# Predictions of a model fitted to DFT for possibly hypothetical materials

cubic Ta7NbAl8Ni16 (Fm-3m) by ML-DFT (r2SCAN) -> predicted band gap 0.00 eV
perovskite LaRhO3(100) contacted by B27-TiB(001) by ML-r2SCAN+rVV10 with HSE06 band edges (remark: this method failed a lab check) -> electron Schottky barrier 0.64 eV
Sr3PN (Pm-3m) by ML-r2SCAN+rVV10 -> predicted band gap 0.78 eV
α-SrGe(PO4)2, (311)-oriented surface, from the bulk band edges by ML-DFT (r2SCAN) -> ionization potential (IP) 8.48 eV
monoclinic TlV8Se14S2 (Pm) by ML-DFT (r2SCAN) -> shear modulus μ 15.8 GPa
Eu/Ga2AsP(001) Schottky junction by ML-DFT (r2SCAN) -> areal energy density of the interface -2.79 J/m2
cubic Tb6PtSe2O15 (Pa-3) by ML-hybrid DFT (HSE06) -> electronic part of the relative permittivity (εel) 4.18
amorphous Si46Ti29Bi25 oxide by ML-DFT (r2SCAN) (remark: a learned potential made the glass) -> zero-frequency dielectric constant 12.4
melt-quenched amorphous tantalum-silicon-nitrogen-hydrogen (37 at.% Ta, 28 at.% Si, 8 at.% N and 27 at.% H, mass density 1.934 g cm⁻³) by ML-r2SCAN+rVV10 (remark: a learned potential made the glass) -> tensile modulus 131 GPa
monoclinic ZrWSe4 (C2/m) by ML-r2SCAN+rVV10 -> shear modulus μ 25.2 GPa
tetragonal Pb2ZrTiO6(100) [perovskite (110)] contacted by hexagonal Co(0001) by ML-r2SCAN+rVV10 with HSE06 band edges (remark: this method failed a lab check) -> electron Schottky barrier 0.95 eV
fcc zirconium, In at infinite dilution by ML-DFT (r2SCAN) -> enthalpy of dissolution of the solute from its elemental form -1.03 eV
PbTiO3/SrZrO3 on NdScO3(001) by an ML model of a dielectric-dependent hybrid + SOC (remark: this method failed a lab check) -> valence-band edge of the first layer above that of the second layer 1.59 eV
orthorhombic ZrGeO (Cmcm), (021)-oriented surface by ML-DFT (r2SCAN) -> r²SCAN ΔE_ads(H) -0.09 eV
cubic Cs2TeBr6(111)/orthorhombic GeS(100) interface by ML-r2SCAN+rVV10 (remark: this method failed a lab check) -> ideal work of separation 0.25 J/m2
Ca5Au3/Ge(110) Schottky junction by ML-r2SCAN with HSE06 band edges (remark: this method failed a lab check) -> electron Schottky barrier 0.58 eV
trigonal Si6As8Se3 (P3m1) by ML-r2SCAN and r2SCAN+rVV10 -> static dielectric constant κ 10.1
orthorhombic scandium tantalate (ScTaO4) (Pnc2), vanadium-for-scandium substitution by ML-r2SCAN with HSE06 band edges (remark: further charges may be stable) -> transition level ε(−/0) measured from the VBM 4.30 eV
SrCoP2O7 (P-1), (001) surface, from the bulk band edges by ML-hybrid DFT (HSE06) -> ionization potential (IP) 7.53 eV
orthorhombic calcium chromite (CaCr2O4) (Pmmn), (100)-oriented surface, from the bulk band edges by ML-hybrid DFT (HSE06) -> ionization potential (IP) 4.31 eV
1L GaS/NiSi2(110) interface by ML-r2SCAN+rVV10 with HSE06 band edges (remark: this method failed a lab check) -> electron Schottky barrier 1.08 eV
Ti2AgSi2 (C2/m) by ML-DFT (r2SCAN) -> unscreened plasma frequency 2.49 eV
trigonal CaMg2P2 (P-3m1), vacancy on the magnesium sublattice, at the chemical potential limit most favorable to the defect by ML-r2SCAN with HSE06 band edges (remark: further charges may be stable) -> defect formation enthalpy with the Fermi energy at midgap 1.48 eV
2L-NiTe4N2F8O4 by ML-r2SCAN+rVV10 (remark: this method failed a lab check) -> W_sep 0.449 J/m2